{"formula": "Al2La6BaTe2Se6S5", "sg": "P1, #1", "xc": "ML-r²SCAN+rVV10 shifted to the HSE06 gap", "refractive index for 589 nm light polarised parallel to the c-axis": 2.8}
{"formula": "CdTl2Rb10Br10Cl4", "sg": "C2, #5", "xc": "ML-r²SCAN+rVV10 shifted to the HSE06 gap", "refractive index for 589 nm light polarised parallel to the c-axis": 1.7}